Machine-learning estimates, not calculations

Cmcm BaPd(010) grown on Fm-3m PbTe(100); ML-estimated r²SCAN+rVV10 (remark: this method failed a lab check: work of separation); work of separation per unit area 0.92 J m-2
R3m NiS(10-11) grown on P2<sub>1</sub>2<sub>1</sub>2<sub>1</sub> BaGeO<sub>3</sub>(001); ML-estimated r²SCAN+rVV10 (remark: this method failed a lab check: work of separation); work of separation per unit area 0.84 J m-2
R-3m Bi3Se4(0001) on Fm-3m NbC(100); ML-estimated r²SCAN+rVV10; work of separation per unit area 0.86 J m-2
Pm-3m LuPd(100) grown on P2/c ZnWO<sub>4</sub>(111); ML-estimated r²SCAN+rVV10 (remark: this method failed a lab check: work of separation); work of separation per unit area 2.94 J m-2